{"formula": "film of InGaP2(100) [zincblende (110)] on YOF(0001)", "xc": "ML-r2SCAN+rVV10 with HSE06 band edges", "valence band offset ΔE_v (positive if lower in YOF) [eV]": 2.99}
{"formula": "Na4B2O5", "sg": "C2/c", "xc": "ML-r2SCAN", "predicted VBM–CBM gap [eV]": 4.22}
{"formula": "(0001)-oriented rhombohedral ZnTi3O7 surface", "sg": "No. 146", "xc": "ML-r2SCAN", "valence band maximum below the vacuum level [eV]": 7.10}
{"formula": "amorphous SiO2/HfO2 interface modified by an oxide layer of 75 at.% Dy and 25 at.% Sr on a cation basis", "xc": "ML-r2SCAN", "remark": "a learned potential made the glass; this method failed a lab check; the HfO2 is largely crystalline", "change in threshold voltage [V]": -0.622}
{"formula": "Sn4Po3Se4", "sg": "P-1", "xc": "ML-r2SCAN+rVV10", "shear modulus μ [GPa]": 14.2}
{"formula": "a-Ge45Sb18Se23S14", "xc": "ML-r2SCAN+D3", "remark": "a learned potential made the glass", "predicted bandgap energy with band tails omitted [eV]": 1.21}
{"formula": "Rb2CsNaTc2O3(PO4)2", "sg": "R3", "xc": "ML-HSE06", "ΔH_f [eV/atom]": -2.02}
{"formula": "orthorhombic MnAuInTe3", "sg": "No. 62", "xc": "ML-r2SCAN+rVV10", "K_0 [GPa]": 34.6}